Estimates for ideal, clean interfaces

{"compound": "R-3m KPrO2(10-14) on Fm-3m TmN(100)", "method": "ML-estimated r2SCAN+rVV10", "W_sep [J/m²]": 0.74}
{"compound": "Nb₃Ge(111) [Pm3̄n]/Sr₃SiO₅(101) [P4/ncc] interface", "method": "ML-estimated r2SCAN+rVV10", "remark": "this method failed a lab check: work of separation", "W_sep [J/m²]": 1.99}
{"compound": "interface between CuPd(110) and Ti₂N(101) (anti-rutile structure)", "method": "ML-estimated r2SCAN+rVV10", "remark": "this method has passed no lab check, and failed one on pairs that react", "W_sep [J/m²]": 3.47}
{"compound": "RbYS₂(101̄4) [R3̄m]/SrZrN₂(101̄4) [R3̄m] interface", "method": "ML-estimated r2SCAN+rVV10", "W_sep [J/m²]": 0.64}
{"compound": "PtAl(111) [P2₁3]/Tm(0001) [P6₃/mmc] interface", "method": "ML-estimated r2SCAN+rVV10", "W_sep [J/m²]": 4.12}
{"compound": "LaRu₂(111) [Fd3̄m]/Pt₂B(0001) [P6₃/mmc] interface", "method": "ML-estimated r2SCAN+rVV10", "W_sep [J/m²]": 3.31}
{"compound": "AlTi₄N₃(0001) [P6₃/mmc]/4H SiC(0001)B interface", "method": "ML-estimated r2SCAN+rVV10", "remark": "this method failed a lab check: work of separation", "W_sep [J/m²]": 6.14}
{"compound": "Ti₂O₃(0001) [R3̄c]/Ti₂GaN(0001) [P6₃/mmc] interface", "method": "ML-estimated r2SCAN+rVV10", "W_sep [J/m²]": 3.19}
{"compound": "Au(110) [Fm3̄m]/HfB₁₂(110) [Fm3̄m] interface", "method": "ML-estimated r2SCAN+rVV10", "W_sep [J/m²]": 3.32}
{"compound": "NdHg(110) [Pm3̄m]/PrMg(100) [Pm3̄m] interface", "method": "ML-estimated r2SCAN+rVV10", "W_sep [J/m²]": 1.99}
{"compound": "Co(110) [Fm3̄m]/Sc₂O₃(110) [Ia3̄] interface", "method": "ML-estimated r2SCAN+rVV10", "remark": "this method failed a lab check: work of separation", "W_sep [J/m²]": 1.98}
{"compound": "BaSe(100) [Fm3̄m]/ZnF₂(100) [P4₂/mnm] interface", "method": "ML-estimated r2SCAN+rVV10", "W_sep [J/m²]": 0.75}